Estimated by a model fitted to DFT

When migration of the vanadium interstitial in monoclinic zirconium oxide (+3 charge state) is calculated with ML-DFT-r2SCAN, the migration barrier is 2.4 eV.